Surrogate-model predictions

When Pm-3m Ti3AlN(110) on Pnma TiB(001) is calculated with surrogate r²SCAN+rVV10, the work of separation is 5.09 J m-2. We ran surrogate r²SCAN+rVV10 on P63/mmc Hf(10-10) on Fm-3m Cu(111) and found that its work of separation is 3.7 J m-2. When monoclinic NbAs2(001)/tetragonal HfO2(101) is calculated with surrogate r²SCAN+rVV10 (remark: this method failed a lab check: work of separation), the work of separation is 1.42 J m-2.